LaBi3SbRh2 [P4mm, #99] was studied in ML-r²SCAN, where its K0 equals 76 GPa.